Estimated by a model fitted to DFT

- Ni3S2 (10-11) [R32] on InSe (0001) [R3m]: ML-r2SCAN+rVV10 (remark: this method failed a lab check: work of separation) interfacial work of separation 0.39 J/m2
- Pa (110) [I4/mmm] on LaAsTe (001) [Pnma]: ML-r2SCAN+rVV10 (remark: this method failed a lab check: work of separation) interfacial work of separation 1.88 J/m2
- C2/m CuAl(001) on I4/mmm Ba2ZrO4(001): ML-r2SCAN+rVV10 (remark: this method failed a lab check: work of separation) interfacial work of separation 1.43 J/m2
- P6422 TaSi2(10-10) on I4/mmm NbGa3(101): ML-r2SCAN+rVV10 interfacial work of separation 3.19 J/m2
- Cu2O (111) [Pn-3m] on RbSmO2 (0001) [R-3m]: ML-r2SCAN+rVV10 interfacial work of separation 0.52 J/m2
- NbB2 (0001) [P6/mmm] on SiS2 (100) [Ibam]: ML-r2SCAN+rVV10 (remark: this method failed a lab check: work of separation) interfacial work of separation 2.19 J/m2
- Pd (100) [Fm-3m] on LaP (100) [Fm-3m]: ML-r2SCAN+rVV10 (remark: this method failed a lab check: work of separation) interfacial work of separation 2.87 J/m2
- WP2 (010) [Cmc21] on MnGa (001) [P4/mmm]: ML-r2SCAN+rVV10 interfacial work of separation 3.27 J/m2
- Cmcm ScGe2(021) on F-43m InP(110): ML-r2SCAN+rVV10 (remark: this method failed a lab check: work of separation) interfacial work of separation 1.15 J/m2
- I4/mmm VNi3(112) on I4/mcm Ta2Ni(110): ML-r2SCAN+rVV10 interfacial work of separation 5.73 J/m2
- TaB (010) [Cmcm] on RuO2 (101) [P42/mnm]: ML-r2SCAN+rVV10 interfacial work of separation 5.08 J/m2
- FeNi (001) [P4/mmm] on MoP (0001) [P-6m2]: ML-r2SCAN+rVV10 interfacial work of separation 4.93 J/m2
- CuS2 (110) [Pa-3] on Nb (110) [Im-3m]: ML-r2SCAN+rVV10 interfacial work of separation 4.06 J/m2
- NdHg (111) [Pm-3m] on CrBr3 (0001) [R-3]: ML-r2SCAN+rVV10 (remark: this method failed a lab check: work of separation) interfacial work of separation 0.97 J/m2
- CoPt (101) [P4/mmm] on PtO2 (100) [Pnnm]: ML-r2SCAN+rVV10 (remark: this method failed a lab check: work of separation) interfacial work of separation 3.04 J/m2
- Ru5Si3 (010) [Pbam] on LaPt2 (100) [Fd-3m]: ML-r2SCAN+rVV10 interfacial work of separation 3.36 J/m2
- Ca (111) coating on rutile-structured SiO2 (110): ML-r2SCAN+rVV10 (remark: this method failed a lab check: a work of adhesion's change between two substrates) interfacial work of separation 1.64 J/m2
- WSi2 (001) [I4/mmm] on Sr (10-11) [P63/mmc]: ML-r2SCAN+rVV10 interfacial work of separation 2.38 J/m2
- Fm-3m CaS(100) on Fd-3m MgAl2O4(100): ML-r2SCAN+rVV10 interfacial work of separation 1.5 J/m2
- VTc (110) [Pm-3m] on CuInO2 (11-20) [R-3m]: ML-r2SCAN+rVV10 (remark: this method failed a lab check: work of separation) interfacial work of separation 2.41 J/m2
- Cmcm Nb2B3(010) on Fm-3m HfC(100): ML-r2SCAN+rVV10 interfacial work of separation 5.26 J/m2
- TiSe (10-10) [P63/mmc] on RuAl2 (111) [Fddd]: ML-r2SCAN+rVV10 (remark: this method failed a lab check: work of separation) interfacial work of separation 1.31 J/m2
- WC (10-10) [P-6m2] on Ba5Ta4O15 (0001) [P-3m1]: ML-r2SCAN+rVV10 (remark: this method failed a lab check: work of separation) interfacial work of separation 0.63 J/m2
- TiRe (110) [Pm-3m] on CuAl2 (211) [I4/mcm]: ML-r2SCAN+rVV10 interfacial work of separation 4.13 J/m2
- Pt (100) [Fm-3m] on PdTe2 (0001) [P-3m1]: ML-r2SCAN+rVV10 interfacial work of separation 2.58 J/m2
- SbI3 (10-11) [R-3] on CaO (100) [Fm-3m]: ML-r2SCAN+rVV10 interfacial work of separation 0.31 J/m2
- TiS3 (001) [P21/m] on NdScO3 (001) [Pnma]: ML-r2SCAN+rVV10 interfacial work of separation 0.68 J/m2
- VRh3 (100) [Pm-3m] on Sn (100) [I41/amd]: ML-r2SCAN+rVV10 interfacial work of separation 3.44 J/m2
- Pm-3m SmRh(100) on Pm-3m SrTiO3(100): ML-r2SCAN+rVV10 (remark: this method failed a lab check: work of separation) interfacial work of separation 2.67 J/m2
- BaMg2As2 (0001) [P-3m1] on SrTiO3 (110) [Pm-3m]: ML-r2SCAN+rVV10 interfacial work of separation 0.95 J/m2
- K (111) [Im-3m] on Ga (100) [Cmce]: ML-r2SCAN+rVV10 interfacial work of separation 1.21 J/m2
- Hf (0001) coating on C54-structured TiSi2 (111): ML-r2SCAN+rVV10 (remark: this method has passed no lab check, and failed one on pairs that react) interfacial work of separation 3.56 J/m2